Rough figures, taken from calculations and perturbed at random

We ran approximate HSE06 hybrid DFT on Lu on Hf's site next to Y on Hf's site in monoclinic HfO2 [P21/c] (remark: the host may rearrange around Lu_Hf–Y_Hf(+2); the host may rearrange around Y_Hf(+1)) and found that its binding energy (positive if they attract) (Lu_Hf(+1) + Y_Hf(+1) → Lu_Hf–Y_Hf(+2)) is 1.24 eV.

We ran approximate HSE06 hybrid DFT on the Y(Al)–Zn(Al) center in wurtzite aluminium nitride and found that its binding energy (positive if they attract) (Y_Al(0) + Zn_Al(-1) → Y_Al–Zn_Al(-1)) is 0.02 eV.

We ran approximate HSE06 hybrid DFT on the Be(Ga)–Cd(Ga) center in hexagonal gallium mononitride (remark: the host may rearrange around Be_Ga–Cd_Ga(+1)) and found that its binding energy (positive if they attract) (Be_Ga(0) + Cd_Ga(+1) → Be_Ga–Cd_Ga(+1)) is 1.03 eV.

We ran approximate HSE06 hybrid DFT on the C(O)–C(O) center in corundum (aluminum(III) oxide) (remark: a level of C_O–C_O may be missing) and found that its binding energy (positive if they attract) (C_O(0) + C_O(+2) → C_O–C_O(+2)) is 5.76 eV.